Values estimated by a neural network for known or invented materials (not first-principles results)

ML-r2SCAN+rVV10 run on Ba₂PCl(0001) [R3̄m] covered by TiN(100) [Fm3̄m] (remark: this method failed a lab check) finished: work of separation W_sep = 0.30 J/m2
ML-HSE06 run on LiAgB₂Te₄ (#6) finished: estimated band gap = 0.74 eV
ML-r2SCAN+rVV10 with HSE06 band edges run on monolayer ZrNCl contacted by AuAl₂(111) (remark: this method failed a lab check) finished: electron Schottky barrier = 0.11 eV
ML-TASK run on K₇Li₇Cu₁₄Si₂Te₁₇ (#12) finished: estimated band gap = 1.16 eV